Estimated by a model fitted to DFT

With ML-r2SCAN+rVV10, we obtain for Pm-3m ScPt3(100) on Pmn21 AgCu2PS4(010) (remark: this method failed a lab check: work of separation) a work of separation (WoS) of 1.82 J m⁻².
Calculations on the beryllium(0001)/strontium molybdate (112) (scheelite structure) interface with ML-r2SCAN+rVV10 (remark: this method failed a lab check: a work of adhesion's change between two substrates) yield an interfacial cleavage energy of 0.8 J m⁻².
Calculations on the hafnium(0001)/calcium titanate (100) (orthorhombic perovskite structure) interface with ML-r2SCAN+rVV10 (remark: this method failed a lab check: a work of adhesion's change between two substrates) yield an interfacial cleavage energy of 2.59 J m⁻².
With ML-r2SCAN+rVV10, we obtain for R-3m AgScO2(0001) on Cmcm BaZnOS(010) a work of separation (WoS) of 0.83 J m⁻².
With ML-r2SCAN+rVV10, we obtain for F-43m ZnS(100) on R-3 MnTiO3(01-12) a work of separation (WoS) of 1.27 J m⁻².
With ML-r2SCAN+rVV10, we obtain for sodium(100) deposited on technetium(0001) a work of separation (WoS) of 1.36 J m⁻².
With ML-r2SCAN+rVV10, we obtain for Fd-3m ZrW2(111) on Pbcn Mo2C(010) a work of separation (WoS) of 5.42 J m⁻².
With ML-r2SCAN+rVV10, we obtain for Immm Nb3B4(001) on P-6m2 GaSe(0001) (remark: this method failed a lab check: work of separation) a work of separation (WoS) of 1.17 J m⁻².
Calculations on copper(110) deposited on Sr₄P₂O(110) with ML-r2SCAN+rVV10 (remark: this method failed a lab check: work of separation) yield a work of separation (WoS) of 1.46 J m⁻².
Calculations on cubic cadmium sulfide (110) deposited on Bi₂OS₂(001) with ML-r2SCAN+rVV10 yield a work of separation (WoS) of 0.48 J m⁻².
With ML-r2SCAN+rVV10, we obtain for Fm-3m TbAs(100) on Pm-3m YPd3(111) a work of separation (WoS) of 2.07 J m⁻².
With ML-r2SCAN+rVV10, we obtain for P4/mmm MnIr(110) on P63/mmc MoTe2(0001) (remark: this method failed a lab check: work of separation) a work of separation (WoS) of 1.3 J m⁻².
Calculations on palladium(110) deposited on cobalt monogermanide (100) with ML-r2SCAN+rVV10 yield a work of separation (WoS) of 4.18 J m⁻².
With ML-r2SCAN+rVV10, we obtain for hexagonal lanthanum(0001) deposited on copper indium sulfide (101) (remark: this method failed a lab check: work of separation) a work of separation (WoS) of 2.31 J m⁻².
With ML-r2SCAN+rVV10, we obtain for R-3m PdCoO2(0001) on Fm-3m Li2Se(110) (remark: this method failed a lab check: work of separation) a work of separation (WoS) of 1.86 J m⁻².
Calculations on cubic tantalum nitride (100) deposited on Ti₃AlC(100) with ML-r2SCAN+rVV10 yield a work of separation (WoS) of 3.33 J m⁻².
Calculations on TiTc(100) deposited on boron phosphide (100) with ML-r2SCAN+rVV10 (remark: this method failed a lab check: work of separation) yield a work of separation (WoS) of 5.86 J m⁻².
With ML-r2SCAN+rVV10, we obtain for HfSiS(001) deposited on Nb₃Al₂C(100) a work of separation (WoS) of 1.69 J m⁻².
Calculations on HoTl(110) deposited on Y₂BiO₂(101) with ML-r2SCAN+rVV10 yield a work of separation (WoS) of 1.6 J m⁻².
Calculations on nickel(110) deposited on iron diarsenide (010) with ML-r2SCAN+rVV10 (remark: this method failed a lab check: work of separation) yield a work of separation (WoS) of 2.7 J m⁻².
Calculations on tungsten carbide (101̄1) deposited on CaMg₂As₂(0001) with ML-r2SCAN+rVV10 (remark: this method failed a lab check: work of separation) yield a work of separation (WoS) of 2.11 J m⁻².
With ML-r2SCAN+rVV10, we obtain for V₃B₂(201) deposited on SrHg(100) a work of separation (WoS) of 1.94 J m⁻².
Calculations on zirconium disilicide (010) deposited on VNi₃(001) with ML-r2SCAN+rVV10 yield a work of separation (WoS) of 4.99 J m⁻².
Calculations on V₃Ge(110) deposited on BaAgSb(101̄0) with ML-r2SCAN+rVV10 (remark: this method failed a lab check: work of separation) yield a work of separation (WoS) of 1.76 J m⁻².
Calculations on Cmcm ScGe(010) on Cmcm YSi(010) with ML-r2SCAN+rVV10 yield a work of separation (WoS) of 1.6 J m⁻².
Calculations on Fm-3m RbI(100) on Fm-3m AgCl(100) with ML-r2SCAN+rVV10 yield a work of separation (WoS) of 0.37 J m⁻².
With ML-r2SCAN+rVV10, we obtain for Nb₃Pt(111) deposited on Ag₂GeS₃(100) (remark: this method failed a lab check: work of separation) a work of separation (WoS) of 2.97 J m⁻².
Calculations on the calcium(111)/alumina(112̄0) (corundum structure) interface with ML-r2SCAN+rVV10 (remark: this method failed a lab check: a work of adhesion's change between two substrates) yield an interfacial cleavage energy of 1.44 J m⁻².
Calculations on Pd₂Ge(101̄0) deposited on nickel(111) with ML-r2SCAN+rVV10 yield a work of separation (WoS) of 3.46 J m⁻².
Calculations on hafnium ditelluride (0001) deposited on Cu₂SnTe₃(010) with ML-r2SCAN+rVV10 yield a work of separation (WoS) of 0.24 J m⁻².
With ML-r2SCAN+rVV10, we obtain for P213 RhSi(100) on P-6m2 ZrTe(11-20) a work of separation (WoS) of 1.93 J m⁻².
Calculations on titanium monoxide (201) deposited on CaMg₂As₂(101̄1) with ML-r2SCAN+rVV10 (remark: this method failed a lab check: work of separation) yield a work of separation (WoS) of 1.45 J m⁻².